orthorhombic CaTiO3(001) on an orthorhombic PdP2O6(010) substrate, fit 2
functional: ML-r2SCAN+rVV10 with HSE06 band edges
valence offset (film less substrate): 0.75 eV

HgCd3Te4 (space group P-43m), Nd-on-Hg substitution
functional: ML-r2SCAN+rVV10 with HSE06 band edges
remark: further charges may be stable; 4f levels left out
transition level above valence band (+1/0): 1.10 eV

Y2Se4O15 (space group P21/c), Se-on-Y antisite, at the defect's most favorable μ limit
functional: ML-r2SCAN with HSE06 band edges
remark: further charges may be stable
formation energy with Fermi level in mid gap: 1.59 eV

Ca2La2Co2N (space group I41/amd)
functional: ML-r2SCAN
plasma frequency: 1.84 eV